Predictions of a model fitted to DFT (not calculations):

ML-r2SCAN+U run on tetragonal K2Li4LaAlF12 [I-4] finished: Debye temperature of the mean phonon frequency = 564 K
ML-r2SCAN run on orthorhombic calcium scandium oxide [Cmcm] finished: Debye temperature of the mean phonon frequency = 672 K